crystal & symmetry & system & functional & remark & result \\
\hline
a-Te77Sb14Mg9 & - & - & ML-r2SCAN+D3 & a learned potential made the glass & formation energy E_f -0.05 eV/atom \\
VGe2 in contact with Si(111), with segregated Ca & - & - & ML-r2SCAN with HSE06 band edges & this method failed a lab check & n-type Schottky barrier 0.33 eV \\
Ta3Sn in contact with CdS(10-10) & - & - & ML-r²SCAN & - & interface energy 0.51 J m⁻² \\
KBa3RuO6 & R-3c & - & ML-r²SCAN & - & bulk modulus B 84 GPa \\
SrPd2Ag3 & P6/mmm & - & ML-r²SCAN & - & shear modulus 36.0 GPa \\
Ba2CoTaO6 & Immm & - & ML-r2SCAN+U & - & estimated Eg 1.38 eV \\
a-S80Se12Ge8 & - & - & ML-r2SCAN+D3 & a learned potential made the glass & formation energy E_f -0.02 eV/atom \\
Ti54Si25Ta21 metallic glass & - & - & ML-r²SCAN & a learned potential made the glass; the modulus is about 15% above a fully relaxed glass's & Young's modulus 146 GPa \\
NaLi2IBr2 & Cmc21 & - & ML-r2SCAN+rVV10 & - & bulk modulus B 17.6 GPa \\
a-Se59Sn22Sb19 & - & - & ML-r2SCAN+rVV10 & a learned potential made the glass & ΔEf -0.26 eV/atom \\
a-As44S34Si12Ge10 & - & - & ML-r2SCAN+rVV10 & a learned potential made the glass & mass density 3.45 g/cc \\
Zn2AlGaO5 & Pnma & evaluated at temperature T = 300 K & ML-r2SCAN+U & - & isotopically pure lattice thermal conductivity 11.8 W/(m K) \\
CdSiS2 & R-3m & - & ML-HSE & - & estimated Eg 0.10 eV \\
PdFe2I4 & Fd-3m & Fe and Pd on each other's sites, charge: 0 & ML-r2SCAN+rVV10 & - & E_f (close antisite pair) 0.49 eV \\
MgAl6Zn2Si3N12 & P-1 & - & ML-r2SCAN+rVV10 & - & bulk modulus B 205 GPa \\
CdTh(PO4)2 & Cmm2 & - & ML-HSE & - & optical permittivity ε_opt 3.06 \\